Machine-learning estimates, not calculations

ML-r2SCAN+rVV10 run on Nb₃Pt(111) [Pm-3n] on a cobalt distannide (100) [I4/mcm] substrate finished: work per unit area to separate the interface into two free surfaces = 3.25 J m⁻²
ML-r2SCAN+rVV10 run on FeAl₃Si₂(100) [Pbcn] on a silicon diselenide (010) [Ibam] substrate (remark: this method failed a lab check: work of separation) finished: work per unit area to separate the interface into two free surfaces = 0.35 J m⁻²
ML-r2SCAN+rVV10 run on VIr₃(111) [Pm-3m] on a carbon(0001) [P6₃/mmc] substrate finished: work per unit area to separate the interface into two free surfaces = 0.48 J m⁻²
ML-r2SCAN+rVV10 run on LiAlSi(110) [F-43m] on a lithium cobalt oxide (10-14) [R-3m] substrate finished: work per unit area to separate the interface into two free surfaces = 1.88 J m⁻²
ML-r2SCAN+rVV10 run on Mo₃Ge(100) [Pm-3n] on a calcium oxide (100) [Fm-3m] substrate (remark: this method failed a lab check: work of separation) finished: work per unit area to separate the interface into two free surfaces = 1.61 J m⁻²
ML-r2SCAN+rVV10 run on rhodium(111) on top of carbon(111) (diamond structure) (remark: this method failed its lab check) finished: reversible work per unit area to separate the interface into two free surfaces = 2.71 J m⁻²
ML-r2SCAN+rVV10 run on copper gallium sulfide (110) [I-42d] on an aluminum phosphide (110) [F-43m] substrate finished: work per unit area to separate the interface into two free surfaces = 1.83 J m⁻²
ML-r2SCAN+rVV10 run on silver(111) [Fm-3m] on a CaAg(111) [Cmcm] substrate finished: work per unit area to separate the interface into two free surfaces = 1.78 J m⁻²
ML-r2SCAN+rVV10 run on YGe₃(001) [Cmcm] on a discandium carbide (0001) [P-3m1] substrate finished: work per unit area to separate the interface into two free surfaces = 2.63 J m⁻²
ML-r2SCAN+rVV10 run on iridium monosilicide (010) [Pnma] on a lanthanum dihydride (110) [Fm-3m] substrate finished: work per unit area to separate the interface into two free surfaces = 1.98 J m⁻²
ML-r2SCAN+rVV10 run on niobium disilicide (10-10) [P6₂22] on a calcium fluoride (110) [Fm-3m] substrate (remark: this method failed a lab check: work of separation) finished: work per unit area to separate the interface into two free surfaces = 0.97 J m⁻²
ML-r2SCAN+rVV10 run on rhodium(111) [Fm-3m] on a copper(111) [Fm-3m] substrate finished: work per unit area to separate the interface into two free surfaces = 4 J m⁻²